Machine-learning estimates, not calculations

1. hexagonal NbN (10-11) on a TaN (10-10) [P-62m] substrate: ML-estimated r2SCAN+rVV10 work per unit area to separate the interface into two free surfaces 4.37 J/m²